# Surrogate-model predictions for real and hypothetical materials (not first-principles results)

Li4Ti3S14 (C2/c); ML-DFT-r2SCAN; high-frequency dielectric constant ε$_{∞}$ (r2SCAN): 7.19
Nd$_{2}$TeO$_{6}$ (C2/m); ML-DFT-HSE06; high-frequency dielectric constant: 3.76
Na2Mo3O8(TeO3)2 (P-1); ML-DFT-r2SCAN; high-frequency dielectric constant: 4.35
CaSn$_{2}$S$_{3}$ (P$\bar{3}$m1); ML-r2SCAN and r2SCAN+rVV10; high-frequency dielectric constant: 11.1
SrLaAsTe (R3m); ML-r2SCAN and r2SCAN+rVV10; high-frequency dielectric constant: 8.3
AuRbO$_{2}$ (Pba2); ML-r2SCAN+U and HSE06; high-frequency dielectric constant: 3.66
Ga$_{3}$Al$_{2}$As$_{3}$S$_{3}$ (Pmm2); ML-DFT-r2SCAN; high-frequency dielectric constant: 7.08
RaAs$_{2}$O$_{6}$ (P$\bar{3}$1m); ML-DFT-r2SCAN; high-frequency dielectric constant: 3.32
CsKNaBP$_{2}$ (P4/nmm); ML-DFT-r2SCAN; high-frequency dielectric constant ε$_{∞}$ (r2SCAN): 4.21
Cu2Si2Ag4TeS7 (P-1); ML-DFT-HSE06; high-frequency dielectric constant: 6.97
Ta6Zn7Sn6O31 (P21212); ML-HSE06, on the structure from r2SCANh; high-frequency dielectric constant (HSE06): 4.50
CaLa$_{2}$Te$_{4}$ (P2/m); ML-DFT-HSE06; high-frequency dielectric constant: 6.78
Zn$_{5}$I$_{2}$O$_{12}$ (zinc orthoperiodate) (R$\bar{3}$); ML-DFT-r2SCAN; high-frequency dielectric constant: 4.30
GaAl$_{2}$F$_{9}$ (P321); ML-DFT-HSE06; high-frequency dielectric constant: 1.93
CsGePb$_{9}$S$_{6}$I$_{9}$ (Cm); ML-DFT-r2SCAN; high-frequency dielectric constant: 7.18
Ti$_{3}$Ge$_{7}$O$_{20}$ (Cmmm); ML-r2SCAN and PBEsol+U; high-frequency dielectric constant: 5.31
Ag$_{2}$TiF$_{6}$ (silver hexafluorotitanate) (P4$_{2}$/mnm); ML-DFT-HSE06; high-frequency dielectric constant: 2.57
Cs$_{8}$Pb$_{7}$HgBr$_{24}$ (P$\bar{1}$); ML-DFT-r2SCAN; high-frequency dielectric constant ε$_{∞}$ (r2SCAN): 4.26
HgBeTe2 (Pmn2_1); ML-r2SCAN and r2SCAN+rVV10; high-frequency dielectric constant: 9.5
PbTiO$_{3}$ (lead(II) titanate) (I4/m); ML-DFT-HSE06; high-frequency dielectric constant: 4.96
BaBi$_{2}$Se$_{4}$ (R$\bar{3}$m); ML-DFT-HSE06; high-frequency dielectric constant: 10.2
Bi2S5 (P-1); ML-r2SCAN and r2SCAN+rVV10; high-frequency dielectric constant: 10.2
Tl$_{2}$ZnO$_{2}$ (Ibam); ML-DFT-r2SCAN; high-frequency dielectric constant: 7.04
RaCaZnF$_{6}$ (P$\bar{3}$1c); ML-DFT-HSE06; high-frequency dielectric constant: 2.06